{"compound": "amorphous Zr88P12 oxynitride with 12% N", "method": "ML-r2SCAN+rVV10", "remark": "a learned potential made the glass", "energy of formation from the elements [eV/atom]": -3.28}
{"compound": "La5P8", "space_group": "#12", "method": "ML-r2SCAN+rVV10", "bulk elastic modulus [GPa]": 72}
{"compound": "film of trigonal CaI2(0001) on tetragonal InPS4(100)", "method": "ML-r2SCAN+rVV10", "remark": "this method failed a lab check", "work of interfacial separation [J/m²]": 0.12}
{"compound": "β-Al1.25In0.25Ga0.5O3/β-(AlxGa1−x)2O3 (x = 0.625) heterostructure on a (−201) β-Al0.5Ga1.5O3 substrate", "method": "an ML model of a dielectric-dependent hybrid + spin-orbit coupling", "remark": "this method failed a lab check", "conduction-band edge of β-Al1.25Ga0.75O3 above that of β-Al1.25In0.25Ga0.5O3 [eV]": 0.28}
{"compound": "rhombohedral Y2C(0001)/cubic SrSe(100) contact", "method": "ML-r2SCAN+rVV10 with HSE06 band edges", "remark": "this method failed a lab check", "electron barrier height [eV]": 0.08}
{"compound": "tungsten(III) oxide (111) surface", "space_group": "#206", "method": "ML-r2SCAN+U", "E_vac − E_VBM [eV]": 4.68}
{"compound": "SrYAl3O7", "space_group": "#35", "method": "ML-r2SCAN", "clamped-ion dielectric permittivity ε(∞)": 3.01}
{"compound": "RuO2(110)/1L h-BN junction", "method": "ML-r2SCAN+rVV10 with HSE06 band edges", "remark": "this method failed a lab check", "electron barrier height [eV]": 3.91}